LaAgSe2 (P212121), Ag vacancy
functional: ML-r²SCAN with HSE06 band edges
remark: further charges may be stable
transition level above valence band (0/-1): 0.03 eV

TiN (100) contact on K2PtCl4 (111)
functional: ML-r²SCAN+rVV10 with HSE06 band edges
remark: this method failed a lab check
electron barrier: 0.62 eV

K2Na2MgSb2 (P-3)
functional: ML-r²SCAN and r²SCAN+rVV10
static permittivity: 10.5

In2Ga9 (P21/c)
functional: ML-DFT (r2SCAN)
remark: without LO-TO splitting
top optical phonon: 219 cm-1

amorphous Si97Al3 oxynitride with 20% N
functional: ML-r²SCAN+rVV10
remark: a learned potential made the glass
density: 2.43 g/cm³

YAgSe2 (Cm), neutral vacant Se site, Se-rich
functional: ML-DFT (r2SCAN)
defect formation energy: 2.65 eV

Ti2TcO6 (P-421m)
functional: ML-r²SCAN+U
predicted band gap: 1.18 eV

amorphous Ti66Nb22Si12 oxide
functional: ML-r²SCAN+rVV10
remark: a learned potential made the glass
density: 3.87 g/cm³